Within ML-r2SCAN, triclinic Hg2V2HfS5 (P-1) is found to have a plasma frequency ωp of 1.84 eV.

Within ML-r2SCAN, rhombohedral Co2FeMnSc2Ge4 (R3m) is found to have a plasma frequency ωp of 2.18 eV.

Within ML-r2SCAN, NiTa6S8 (P-1) is found to have a plasma frequency ωp of 1.80 eV.

tetragonal Rh2Zr2Ca (I4/mmm) was studied in an ML model of the bands' velocities (r2SCAN, with PBEsol's spin-orbit correction), where its ħω_p (r²SCAN) equals 3.35 eV.

tetragonal ScY2LaO (P4/mmm) was studied in ML-r2SCAN+U, where its plasma frequency ωp equals 3.04 eV.

Within ML-r2SCAN, LaY2Mg6In24 (Cmcm) is found to have a plasma frequency ωp of 4.39 eV.

orthorhombic Ag3Y5Ge3 (Cmcm) was studied in ML-r2SCAN, where its plasma frequency ωp equals 2.05 eV.

tetragonal Cu7Al21Y14Sr15Ba (P-4m2) was studied in ML-r2SCAN, where its plasma frequency ωp equals 1.74 eV.

tetragonal ZrY14La (P4/mmm) was studied in ML-r2SCAN, where its plasma frequency ωp equals 1.93 eV.

tetragonal AuAg2TbGe (P4/nmm) was studied in ML-r2SCAN, where its plasma frequency ωp equals 4.63 eV.

Within ML-r2SCAN, rhombohedral Ag12In2Zr6Sr (R3m) is found to have a plasma frequency ωp of 2.23 eV.

orthorhombic In3GaZn2 (Cmcm) was studied in ML-r2SCAN, from the Fermi surface, where its mean plasma frequency equals 7.44 eV.

Within ML-r2SCAN, orthorhombic In4CuPdSc2 (Amm2) is found to have a plasma frequency ωp of 3.23 eV.

orthorhombic PtNiSe4 (Imma) was studied in ML-r2SCAN+rVV10, where its plasma frequency ωp equals 1.86 eV.

Within ML-r2SCAN, trigonal Ag8GaMg5Ca2 (P31m) is found to have a plasma frequency ωp of 5.25 eV.

Within ML-r2SCAN, Rb2PaIn10Ag (Pmn21) is found to have a plasma frequency ωp of 2.81 eV.

Within ML-r2SCAN, tetragonal Co4Mn3Ti (I4/mmm) is found to have a plasma frequency ωp of 2.99 eV.

orthorhombic BeVTa (Pnma) was studied in ML-r2SCAN, where its ħω_p (r²SCAN) equals 2.77 eV.

Within ML-r2SCAN, from the Fermi surface, RuCo6Al5 (P-3m1) is found to have a mean plasma frequency of 3.18 eV.

Within ML-r2SCAN+rVV10, orthorhombic Bi4V4Y3La9N4 (Cmmm) is found to have a plasma frequency ωp of 1.92 eV.

Within ML-r2SCAN, ScMn2AlRu (Pmmn) is found to have a plasma frequency ωp of 2.14 eV.

CaRh3ZnGa (P-6m2) was studied in ML-r2SCAN, where its plasma frequency ωp equals 4.55 eV.

Within ML-r2SCAN, orthorhombic Rh6Fe5Mg (Pbam) is found to have a plasma frequency ωp of 4.26 eV.

Within ML-r2SCAN, orthorhombic Ga3AuZr2 (Cmmm) is found to have a plasma frequency ωp of 4.47 eV.